# Output of a DFT surrogate for possibly hypothetical materials

With ML-r²SCAN, we obtain for Mg5Au3 in P63/mcm a states at the Fermi level of 0.27 per eV per atom. Calculations on CrLiN2 in Pna21, orthorhombic with ML-r²SCAN yield a states at the Fermi level of 0.17 per eV per atom. With ML-r²SCAN, we obtain for Mg10Sn3Ge3Te2Pd2 in Pmm2, orthorhombic a states at the Fermi level of 0.21 per eV per atom. With ML-r²SCAN, we obtain for GaAu16Ca2 in R3m, rhombohedral a states at the Fermi level of 0.29 per eV per atom. Calculations on Ba3YZn4 in P4/mmm with ML-r²SCAN yield a states at the Fermi level of 0.67 per eV per atom. With ML-r²SCAN+rVV10, we obtain for Ba2PdP2 in P2/m a states at the Fermi level of 0.39 per eV per atom. With ML-r²SCAN, we obtain for PtNi7Al3Y in R3m, rhombohedral a states at the Fermi level of 0.62 per eV per atom. With ML-r²SCAN, we obtain for AgNi3Co4NbHf in F-43m, cubic a states at the Fermi level of 0.63 per eV per atom. Calculations on Sn2Al3IrMg3 in P-62m, hexagonal with ML-r²SCAN yield a states at the Fermi level of 0.41 per eV per atom. Calculations on Sc2Ge9 in Pmmn, orthorhombic with ML-r²SCAN yield a states at the Fermi level of 0.30 per eV per atom. With ML-r²SCAN+rVV10, we obtain for Sr2TePt3Bi4 in P-4m2, tetragonal a states at the Fermi level of 0.36 per eV per atom. With ML-r²SCAN, we obtain for AgFe7Al3Ca2Ge8 in P4/mmm, tetragonal a states at the Fermi level of 0.37 per eV per atom. With ML-r²SCAN, we obtain for Pt12RuMoNi2 in P-31m, trigonal a states at the Fermi level of 1.1 per eV per atom. With ML-r²SCAN, we obtain for PdMoMg6 in I4/mmm, tetragonal a states at the Fermi level of 0.37 per eV per atom. With ML-r²SCAN, we obtain for La4Ge3Sn in Pmm2, orthorhombic a states at the Fermi level of 0.55 per eV per atom. With ML-r²SCAN, we obtain for LaPtV4 in Cmc21, orthorhombic a states at the Fermi level of 0.8 per eV per atom.